Learned estimates of DFT results (not calculations)

Ag6Mo10O33 [P-1], Ga at the O position
functional: ML-HSE06
remark: further charges may be stable
transition level above valence band (0/-1): 2.20 eV

amorphous Si22.5Te14.4O41.6N21.5
functional: ML-r2SCAN
remark: a learned potential made the glass
static dielectric constant: 10.0

amorphous Si71Sc25Ti4 oxynitride with 10% N
functional: an ML model of a learned potential
density: 2.64 g/cm³

RuW deposited on a-ZrO2
functional: ML-r2SCAN
remark: a learned potential made the glass; this method failed a lab check
effective work function: 4.21 eV

MnAgAu4Al2 [R-3m]
functional: ML-r²SCAN, quasi-harmonic to first order
mean linear thermal expansion at 300 K by r2SCAN: 18.4 10⁻⁶/K

P63/mmc Dy(0001) on I4/mcm Ir3Si(110)
functional: ML-r²SCAN+rVV10
remark: this method failed a lab check
work of separation: 5.25 J/m²

Be3TeS2 [Cc]
functional: ML-HSE06
estimated band gap: 3.23 eV

amorphous Y42.6Al3.7O22N31.7
functional: ML-r²SCAN+rVV10
remark: a learned potential made the glass
Young's modulus: 106 GPa